Properties predicted by machine learning for materials that may not exist (not first-principles results)

Compound & Space group & Case & Functional & Remark & Result \\
\hline
MoPaSr₂O₆ & P1̄, triclinic & - & ML-HSE & - & estimated VBM–CBM gap 2.3 eV \\
palladium & P6₃/mmc, hexagonal & isolated In impurity & ML-r²SCAN & - & heat of solution with respect to the pure elemental solute -1.9 eV \\
Ta₂Se/SnS₂ monolayer & - & - & ML-r2SCAN+rVV10 with HSE06 band edges & this method failed a lab check & electron Schottky barrier 0.2 eV \\
MnNa₃Rb₈O₃₂ & P2₁2₁2₁, orthorhombic & - & ML-r²SCAN & - & electron effective mass 22 m_0 \\